FeNi2Sn intermetallic [Fm-3m], Ni–Fe exchange defect, charge: 0
functional: ML-DFT (r2SCAN)
defect formation energy E_form of a closely spaced antisite pair: 0.21 eV

NaCaAsO4 [Pnma], Ge dopant on an As site, in the growth that favours it most
functional: ML-r²SCAN with HSE06 band edges
remark: further charges may be stable
formation energy with the Fermi level at midgap: 0.65 eV

Ti3Tl on amorphous HfO2 with 4.5 O/nm² between them
functional: ML-DFT (r2SCAN)
remark: a learned potential made the glass; this method failed a lab check
WF_eff: 3.71 eV

hafnium molybdenum nickel boride (Hf2Mo5NiB) [Cm]
functional: ML-r²SCAN, quasi-harmonic to first order
mean linear thermal expansion coefficient at 300 K from r2SCAN: 6.2 ×10⁻⁶ K⁻¹